| crystal | symmetry | case | functional | remark | result |
|---|---|---|---|---|---|
| orthorhombic Cr₃C₂(001)/rhombohedral NaTlO₂(10-14) | - | - | ML-r2SCAN+rVV10 with HSE06 band edges | this method failed a lab check | E_c − E_F at the interface -0.62 eV |
| a-Hg₀.₄₂Te₀.₅₈ | - | - | ML-r2SCAN with HSE06's shift | a learned potential made the glass; this method failed a lab check | predicted optical band gap E_g from the Tauc plot 0.71 eV |
| ScSbSe₃ | #11 | native Se interstitial, in the growth that favours it most | ML-r2SCAN+rVV10 with HSE06 band edges | further charges may be stable | formation energy with the Fermi level at midgap 1.07 eV |
| junction between InGaP (In fraction 0.3125) and GaPSb (Sb fraction 0.5) grown on InP(110) | - | - | ML-HSE06 with spin–orbit coupling | this method failed a lab check | valence band lineup (In₀.₃₁₂₅Ga₀.₆₈₇₅P measured from GaP₀.₅Sb₀.₅) -0.49 eV |